Estimates from a network trained on simulations for possibly hypothetical materials:

ML-r2SCAN+rVV10 run on amorphous In2O3-GeO2-SnO2-ZnO (molar ratio 37.9:26.2:20.7:15.2) (remark: a learned potential made the glass) finished: gravimetric density = 6.29 g/cm3
ML-r2SCAN+rVV10 run on Ge0.57Se0.25Sb0.18 glass (remark: a learned potential made the glass) finished: gravimetric density = 5.24 g/cm3
ML-r2SCAN+rVV10 run on Ga0.35In0.34Zr0.31O1.65 glass (remark: a learned potential made the glass) finished: gravimetric density = 5.84 g/cm3
ML-r2SCAN+rVV10 run on tin aluminum oxynitride glass (Al/(Sn+Al) = 0.18, N/(N+O) = 0.16) (remark: a learned potential made the glass) finished: gravimetric density = 6.14 g/cm3
ML-r2SCAN+rVV10 run on titanium indium oxynitride glass (In/(Ti+In) = 0.29, N/(N+O) = 0.69) (remark: a learned potential made the glass) finished: gravimetric density = 4.95 g/cm3
ML-DFT (r2SCAN) run on amorphous Fe36Zr41Ga9Mo14 (remark: a learned potential made the glass) finished: gravimetric density = 7.44 g/cm3
ML-r2SCAN+rVV10 run on amorphous N71P29 oxide (remark: a learned potential made the glass) finished: gravimetric density = 3.16 g/cm3
ML-DFT (r2SCAN) run on glassy Zr0.79B0.21 (remark: a learned potential made the glass) finished: gravimetric density = 6.30 g/cm3
ML-r2SCAN+rVV10 run on Zn0.53Ta0.47O1.7 glass (remark: a learned potential made the glass) finished: gravimetric density = 7.09 g/cm3
ML-r2SCAN+rVV10 run on amorphous Te53As30Ge17 (remark: a learned potential made the glass) finished: gravimetric density = 5.27 g/cm3
ML-r2SCAN+rVV10 run on amorphous Hf57Zr25Al15Y3 oxide (remark: a learned potential made the glass) finished: gravimetric density = 7.63 g/cm3
ML-r2SCAN+rVV10 run on Nb0.8Ba0.2O2.2 glass (remark: a learned potential made the glass) finished: gravimetric density = 4.60 g/cm3
ML-r2SCAN+rVV10 run on amorphous Hf54Ba41Ni5 oxide (remark: a learned potential made the glass) finished: gravimetric density = 7.23 g/cm3
ML-DFT (r2SCAN) run on amorphous Fe44Zr42Cu14 (remark: a learned potential made the glass) finished: gravimetric density = 7.24 g/cm3
ML-r2SCAN+rVV10 run on amorphous Pt80Si10Mg10 oxynitride with 12% N (remark: a learned potential made the glass) finished: gravimetric density = 7.96 g/cm3
ML-r2SCAN+rVV10 run on aluminum zirconium tungsten oxynitride glass (Zr/(Al+Zr+W) = 0.13, W/(Al+Zr+W) = 0.04, N/(N+O) = 0.6) (remark: a learned potential made the glass) finished: gravimetric density = 3.84 g/cm3
ML-r2SCAN+rVV10 run on amorphous Si79Ni21 oxynitride with 50% N (remark: a learned potential made the glass) finished: gravimetric density = 3.09 g/cm3
ML-r2SCAN+rVV10 run on aluminum strontium hafnium silicon oxynitride glass (Sr/(Al+Sr+Hf+Si) = 0.21, Hf/(Al+Sr+Hf+Si) = 0.21, Si/(Al+Sr+Hf+Si) = 0.1, N/(N+O) = 0.5) (remark: a learned potential made the glass) finished: gravimetric density = 4.99 g/cm3
ML-r2SCAN+rVV10 run on tungsten aluminum calcium oxynitride glass (Al/(W+Al+Ca) = 0.25, Ca/(W+Al+Ca) = 0.11, N/(N+O) = 0.34) (remark: a learned potential made the glass) finished: gravimetric density = 6.39 g/cm3
ML-DFT (r2SCAN) run on amorphous Co80Fe14B6 (remark: a learned potential made the glass) finished: gravimetric density = 8.55 g/cm3
ML-DFT (r2SCAN) run on glassy Fe0.79Zr0.12P0.09 (remark: a learned potential made the glass) finished: gravimetric density = 7.27 g/cm3
ML-r2SCAN+rVV10 run on tellurium silicon oxynitride glass (Si/(Te+Si) = 0.32, N/(N+O) = 0.18) (remark: a learned potential made the glass) finished: gravimetric density = 4.73 g/cm3
ML-r2SCAN+rVV10 run on silicon lanthanum phosphorus oxynitride glass (La/(Si+La+P) = 0.17, P/(Si+La+P) = 0.1, N/(N+O) = 0.67) (remark: a learned potential made the glass) finished: gravimetric density = 3.70 g/cm3
ML-r2SCAN+rVV10 run on La0.42Ta0.24Zr0.17Al0.17O1.82 glass (remark: a learned potential made the glass) finished: gravimetric density = 6.29 g/cm3